Surrogate-model predictions for real and hypothetical materials (not calculations)

Calculations on a F(Te) center in tetragonal AgCuAl2Te4 (I-4) (in the growth limit that most favours this defect) with ML-r2SCAN+rVV10 with HSE06 band edges (remark: further charges may be stable) yield an E_form at the VBM (q = -1) of 3.62 eV.
With ML-r2SCAN+rVV10 with HSE06 band edges, we obtain for a V(Si) center in monoclinic ZnInSiAs3 (Cm) (in the growth limit that most favours this defect) (remark: further charges may be stable) an E_form at the VBM (q = -1) of 2.36 eV.
With ML-r2SCAN with HSE06 band edges, we obtain for a H(i) center in gamma-tantalum oxide nitride (in the growth limit that most favours this defect) (remark: further charges may be stable) an E_form at the VBM (q = -1) of 4.76 eV.
With ML-r2SCAN with HSE06 band edges, we obtain for a Te(As) center in tetragonal cadmium silicon diarsenide (I-42d) (in the growth limit that most favours this defect) (remark: further charges may be stable) an E_form at the VBM (q = -1) of 3.28 eV.
Calculations on a V(Cu) center in monoclinic Cu2Al2SeS3 (C2) (in the growth limit that most favours this defect) with ML-r2SCAN with HSE06 band edges (remark: further charges may be stable) yield an E_form at the VBM (q = -1) of 1.06 eV.
Calculations on a V(S) center in monoclinic NdBi3S6 (P21/m) (in the growth limit that most favours this defect) with ML-r2SCAN with HSE06 band edges (remark: further charges may be stable) yield an E_form at the VBM (q = -1) of 2.99 eV.
With ML-r2SCAN+rVV10 with HSE06 band edges, we obtain for C on P's site in SiP2 (Pbam) (in the growth that favours it most) (remark: further charges may be stable) an E_form at the VBM (q = -1) of 2.67 eV.
Calculations on interstitial H in AlP (F-43m) (in the growth that favours it most) with ML-r2SCAN with HSE06 band edges (remark: further charges may be stable) yield an E_form at the VBM (q = -1) of 3.63 eV.
With ML-r2SCAN with HSE06 band edges, we obtain for Cd on Mg's site in MgCd4O5 (R-3m) (in the growth that favours it most) (remark: further charges may be stable) an E_form at the VBM (q = -1) of 2.91 eV.
With ML-r2SCAN with HSE06 band edges, we obtain for a F(O) center in orthorhombic strontium metaborate (Pbcn) (in the growth limit that most favours this defect) (remark: further charges may be stable) an E_form at the VBM (q = -1) of 7.18 eV.
Calculations on a P(In) center in rhombohedral ordered Ga0.5In0.5P (R3m) (in the growth limit that most favours this defect) with ML-r2SCAN with HSE06 band edges (remark: further charges may be stable) yield an E_form at the VBM (q = -1) of 3.61 eV.
Calculations on interstitial H in HfW2O8 (P213) (in the growth that favours it most) with ML-r2SCAN with HSE06 band edges (remark: further charges may be stable) yield an E_form at the VBM (q = -1) of 5.95 eV.
With ML-r2SCAN+rVV10 with HSE06 band edges, we obtain for an O(i) center in orthorhombic MgTiSb2O8 (Immm) (in the growth limit that most favours this defect) (remark: further charges may be stable) an E_form at the VBM (q = -1) of 6.44 eV.
Calculations on a H(i) center in triclinic LiB3As2P2 (P1) (in the growth limit that most favours this defect) with ML-r2SCAN with HSE06 band edges (remark: further charges may be stable) yield an E_form at the VBM (q = -1) of 2.91 eV.
With ML-r2SCAN with HSE06 band edges, we obtain for a V(Ge) center in tetragonal germanium diarsenide (P-421m) (in the growth limit that most favours this defect) (remark: further charges may be stable) an E_form at the VBM (q = -1) of 2.21 eV.
Calculations on a Fe(Ge) center in tetragonal germanium oxide (P41212) (in the growth limit that most favours this defect) with ML-r2SCAN with HSE06 band edges (remark: further charges may be stable) yield an E_form at the VBM (q = -1) of 4.53 eV.
Calculations on a Cr(Bi) center in triclinic SrBi6O4(PO4)4 (P-1) (in the growth limit that most favours this defect) with ML-r2SCAN with HSE06 band edges (remark: further charges may be stable) yield an E_form at the VBM (q = -1) of 4.95 eV.
Calculations on interstitial H in Be2TeS (I-42d) (in the growth that favours it most) with ML-r2SCAN with HSE06 band edges (remark: further charges may be stable) yield an E_form at the VBM (q = -1) of 3.64 eV.
With ML-r2SCAN with HSE06 band edges, we obtain for a Ni(In) center in orthorhombic La3InO6 (Cmc21) (in the growth limit that most favours this defect) (remark: further charges may be stable) an E_form at the VBM (q = -1) of 2.84 eV.
Calculations on a Ga(Ti) center in orthorhombic Ti2PdPtO8 (Cmmm) (in the growth limit that most favours this defect) with ML-r2SCAN with HSE06 band edges (remark: further charges may be stable) yield an E_form at the VBM (q = -1) of 1.36 eV.
Calculations on Sr vacancy in BaSrZn2O2Se2 (P3m1) (in the growth that favours it most) with ML-r2SCAN with HSE06 band edges (remark: further charges may be stable) yield an E_form at the VBM (q = -1) of 4.77 eV.
With ML-r2SCAN+rVV10 with HSE06 band edges, we obtain for a Sb(Sn) center in tetragonal Cu2CdSnTe4 (I-42m) (in the growth limit that most favours this defect) (remark: further charges may be stable) an E_form at the VBM (q = -1) of 1.54 eV.
Calculations on a V(Ni) center in monoclinic Bi12NiO20 (C2) (in the growth limit that most favours this defect) with ML-r2SCAN with HSE06 band edges (remark: further charges may be stable) yield an E_form at the VBM (q = -1) of 3.28 eV.
With ML-r2SCAN+rVV10 with HSE06 band edges, we obtain for Sn vacancy in MgBeSn3HgP6 (Cm) (in the growth that favours it most) (remark: further charges may be stable) an E_form at the VBM (q = -1) of 3.34 eV.
Calculations on a Ti(Nb) center in hexagonal Sr4Nb2O9 (P63/m) (in the growth limit that most favours this defect) with ML-r2SCAN with HSE06 band edges (remark: further charges may be stable) yield an E_form at the VBM (q = -1) of 2.38 eV.
Calculations on a H(O) center in monoclinic Ca2PtSnO6 (P21/c) (in the growth limit that most favours this defect) with ML-r2SCAN with HSE06 band edges (remark: further charges may be stable) yield an E_form at the VBM (q = -1) of 4.89 eV.
Calculations on a N(O) center in cubic scandium(III) oxide (Ia-3) (in the growth limit that most favours this defect) with ML-r2SCAN with HSE06 band edges (remark: further charges may be stable) yield an E_form at the VBM (q = -1) of 4.50 eV.
Calculations on a Li(Hg) center in cubic ordered Hg0.25Mg0.75Te (P-43m) (in the growth limit that most favours this defect) with ML-r2SCAN+rVV10 with HSE06 band edges (remark: further charges may be stable) yield an E_form at the VBM (q = -1) of 1.42 eV.
Calculations on Se on W's site in WMoSe4 (P1) (in the growth that favours it most) with ML-r2SCAN+rVV10 with HSE06 band edges (remark: further charges may be stable) yield an E_form at the VBM (q = -1) of 3.59 eV.
With ML-r2SCAN with HSE06 band edges, we obtain for a F(O) center in monoclinic Al2Ge2O7 (C2/c) (in the growth limit that most favours this defect) (remark: further charges may be stable) an E_form at the VBM (q = -1) of 5.73 eV.
Calculations on a H(i) center in orthorhombic K2CdSiTe2Se2 (Fmm2) (in the growth limit that most favours this defect) with ML-r2SCAN+rVV10 with HSE06 band edges (remark: further charges may be stable) yield an E_form at the VBM (q = -1) of 2.99 eV.
With ML-r2SCAN with HSE06 band edges, we obtain for Ni on In's site in Y3InO6 (R-3) (in the growth that favours it most) (remark: further charges may be stable) an E_form at the VBM (q = -1) of 3.07 eV.